Estimates, from a fitted model

Each compound, then its ML-estimated fundamental band gap [electronvolts]
Li0.92K0.08Zn2GaO4: 3.9
Sr2Tb3Ho3V2O16: 2.9
Fe0.16Mn0.84S: 2.1
orthorhombic BaSi2MnO6 [Cmcm]: 4.5
Cu2GeSe2.1S0.9: 1.1
OsSi2 (osmium disilicide): 0.9
Cs3Ta2NbS13: 1.8
monoclinic Ba2SnS2Se2 [P21/m]: 2.2
LiLaGeS4: 3.2
AgZn1.98Mg0.02SbTe4: 0.8
AsSeSnTl: 0.36
Sr2CePtO6 [Fm-3m]: 2.1
Co0.75Mn0.25O: 2.9
KGaS2: 3.7
Li3TaMo2O10: 3.5
Lu0.45Tm0.55VO4: 3.6